Approximate values: calculated results with some random noise added.

Note that the approximate hybrid DFT (HSE06) metastable transition level below conduction band (+2/+1) for Al on Si's site next to a vacancy of N in Si2N2O (Cmc21) (remark: Al_Si–v_N(+2) can rearrange into a lower defect; Al_Si–v_N can rearrange into a lower defect) is about 5.29 eV.
Based on approximate DFT (r2SCAN), the upper bound on the migration barrier (in all three dimensions) for B migration by the interstitial mechanism in NiSi (Pnma, orthorhombic) is estimated at about 1.3 eV.
For Al on a lattice site paired with Mg on a lattice site in cubic diamond (carbon), the approximate DFT (r2SCAN) transition level above valence band (0/-1) is 1.0 eV.
Entry for bilayer Sr<sub>2</sub>FeO<sub>3</sub>Br: approximate r2SCAN+rVV10 work of separation = about 0.53 J/m².
Applied to a Cd atom occupying a Ga lattice site paired with the Li interstitial in gallium(III) nitride, approximate hybrid DFT (HSE06) gives the transition level below conduction band (+1/0) as about 3.2 eV.
Note that the approximate DFT (r2SCAN) migration barrier (in all three dimensions) for N diffusing interstitially in magnesia (q=-1) is 1.19 eV.
Checked the approximate DFT (r2SCAN) solute-vacancy binding energy (positive if they attract) for V<sub>Pt</sub>-mediated Zr<sub>Pt</sub> diffusion in platinum and got -0.1 eV.
For V<sub>C</sub>-mediated B<sub>C</sub> diffusion in diamond-cubic carbon (Fd-3m, cubic, q=-1, unpaired electrons: 2), we find the approximate DFT (r2SCAN) top of the highest hop in which the guest moves to be 1.73 eV.
In this work, the work of separation for trigonal Mg<sub>3</sub>Sb<sub>2</sub>(0001) on top of monoclinic Y<sub>2</sub>S<sub>3</sub>(10-1) at the approximate r2SCAN+rVV10 level is 0.8 J/m².
We report the approximate hybrid DFT (HSE06) transition level below conduction band (+3/+1) for a Cl atom occupying an O lattice site paired with an O monovacancy in zinc(II) oxide as 1.28 eV.
What does approximate LDA (VASP, on a learned potential's structure) give for the segregation energy per defect of a Σ5(310) grain boundary in molybdenum with one carbon atom in interstice 1 and another replacing the host atom at the tight site? about -1.39 eV.
Question: For Ga substituting for Si in plane 4 (site 1, 4 Si neighbors) at the a-Ti<sub>0.33</sub>Si<sub>0.67</sub>/Si interface, sample 1, what is the shift of the electron barrier in approximate HSE06 + spin-orbit coupling? Answer: about 0.7 eV.
The approximate DFT (r2SCAN) energy relative to the main interface site (in place of Si, in the second atomic layer of Si0.5Ge0.5) for the Si<sub>0.5</sub>Ge<sub>0.5</sub>/Si(110) heterojunction with Sn on an interfacial Ge or Si site (1.19·10¹⁴ at./cm²) (remark: the alloy is an ordered stand-in) is about 0.01 eV.
The approximate r2SCAN+rVV10 with HSE06 band edges value of the hole barrier from the lower sheet into the upper for LaOCl on ZrS3 (remark: this method failed a lab check: barrier for holes) is 1.2 eV.
